Machine-learning estimates, not calculations

Crystal	Functional	Remark	Work of separation [J/m²]
orthorhombic WTe2(001)/tetragonal Pr2O2Te(101) interface	ML-estimated r2SCAN+rVV10	this method failed a lab check: work of separation	0.4
R-3m B13C2(01-15) on I4/mmm Pa(110)	ML-estimated r2SCAN+rVV10	-	4.5